compound & symmetry & case & theory & E_form [eV] \\
\hline
cubic FePt₂Ta₄ & Fd-3m, no. 227 & neutral Ta vacancy, μ_Ta at the Ta-rich limit & ML-DFT (r2SCAN) & 2.3 \\
tetragonal MoTa₅ & P4/mmm, no. 123 & neutral Mo vacancy, μ_Mo at the Mo-rich limit & ML-DFT (r2SCAN) & 3.1 \\
rhombohedral Fe₃Bi₈ & R-3m, no. 166 & neutral Bi vacancy, μ_Bi at the Bi-rich limit & ML-r²SCAN+rVV10 & 0.7 \\
orthorhombic Mn₃Se₂S & Pmmn, no. 59 & neutral S vacancy, μ_S at the S-rich limit & ML-r²SCAN+rVV10 & 3.9 \\
triclinic CrHP₂O₇·7H₂O & P-1, no. 2 & neutral Cr vacancy, μ_Cr at the Cr-rich limit & ML-DFT (r2SCAN) & 9.3 \\
monoclinic ordered CaTe₀.₅Se₀.₅ & C2/m, no. 12 & neutral Se vacancy, μ_Se at the Se-rich limit & ML-r²SCAN+rVV10 & 5.2 \\
orthorhombic GaSc₄S₂ & Cmcm, no. 63 & neutral S vacancy, μ_S at the S-rich limit & ML-DFT (r2SCAN) & 4.8 \\
tetragonal MoCuCsSb₄ & I-4, no. 82 & neutral Cu vacancy, μ_Cu at the Cu-rich limit & ML-r²SCAN+rVV10 & 0.7 \\
SnReF6 & Fm-3m & neutral F vacancy, F-rich & ML-DFT (r2SCAN) & 4.8 \\
orthorhombic Fe₂PbO₄ & Pnma, no. 62 & neutral O vacancy, μ_O at the O-rich limit & ML-DFT (r2SCAN) & 3.3 \\
tetragonal Hf₂NiPd & P4/mmm, no. 123 & neutral Pd vacancy, μ_Pd at the Pd-rich limit & ML-DFT (r2SCAN) & 2.3 \\
rhombohedral Sc₈SiSb₄S₃ & R-3m, no. 166 & neutral Sc vacancy, μ_Sc at the Sc-rich limit & ML-r²SCAN+rVV10 & 2.6 \\
MoV4As3 & P63/mmc & neutral As vacancy, As-rich & ML-DFT (r2SCAN) & 3.1 \\
tetragonal InIr₂Er₂ & P4/mbm, no. 127 & neutral In vacancy, μ_In at the In-rich limit & ML-DFT (r2SCAN) & 2.3 \\
monoclinic Hf₂Lu₂N₃ & C2/m, no. 12 & neutral N vacancy, μ_N at the N-rich limit & ML-DFT (r2SCAN) & 4.5 \\
monoclinic ordered Zn₀.₂₅Mg₀.₇₅O₂ & C2/c, no. 15 & neutral Mg vacancy, μ_Mg at the Mg-rich limit & ML-DFT (r2SCAN) & 7.8 \\
monoclinic Co₂EuBP₂O₁₀ & P2₁/m, no. 11 & neutral Co vacancy, μ_Co at the Co-rich limit & ML-r²SCAN+U & 3.5 \\
monoclinic CaGeO₃ & C2/c, no. 15 & neutral O vacancy, μ_O at the O-rich limit & ML-DFT (r2SCAN) & 3.3 \\
monoclinic Ca₂K₂O₃ & P2₁/c, no. 14 & neutral O vacancy, μ_O at the O-rich limit & ML-DFT (r2SCAN) & 5.9 \\
Mn3P2 & P4/mbm & neutral Mn vacancy, Mn-rich & ML-DFT (r2SCAN) & 0.9 \\
orthorhombic InMnN & Cmcm, no. 63 & neutral N vacancy, μ_N at the N-rich limit & ML-DFT (r2SCAN) & 1.2 \\
orthorhombic GaSrGe₂F₆ & Immm, no. 71 & neutral Ga vacancy, μ_Ga at the Ga-rich limit & ML-DFT (r2SCAN) & 0.5 \\
Mn2GaB2 & Cmmm & neutral B vacancy, B-rich & ML-DFT (r2SCAN) & 0.9 \\
trigonal PtSe₂ & P-3m1, no. 164 & neutral Pt vacancy, μ_Pt at the Pt-rich limit & ML-r²SCAN+rVV10 & 3.4 \\